Estimates, from a fitted model

Columns: ML-estimated energy gap [electronvolts]; ML-estimated room-temperature thermal conductivity [W/(m K)]; ML-estimated formation enthalpy [eV/atom]; ML-estimated static dielectric constant; ML-estimated Debye temperature Θ_D [K]
LiAs₃La₄O₁₂ | 4.14 1.67 -2.8 16.4 369
K6Cd3Fe2Si3O15 | 3.03 1.94 -2.2 9.0 356
RbSbSe4 | 1.69 0.70 -0.52 13.7 150
Ho₂.₉₁La₀.₀₉Mg₀.₅SiS₇ | 2.69 1.02 -1.9 15.2 305
Li₂KPSe₄ | 2.62 1.13 -1.0 9.1 199
S₀.₉₅Se₀.₀₅ | 2.56 1.52 -0.02 6.1 183
Zn₀.₂₄Cd₀.₇₆Se₀.₀₄S₀.₉₆ | 2.57 4.61 -0.8 8.7 238
NaSb₅S₈ | 1.60 0.93 -0.41 52 211